SiO₂ with a W₃Zr overlayer was studied in ML-r2SCAN (remark: a learned potential made the glass), where its unrelaxed W_ad equals 2.41 J/m^2.
Within ML-r2SCAN, Nb3Cu on amorphous Al2O3 with 4.5 O/nm² between them (remark: a learned potential made the glass) is found to have an unrelaxed W_ad of 2.44 J/m^2.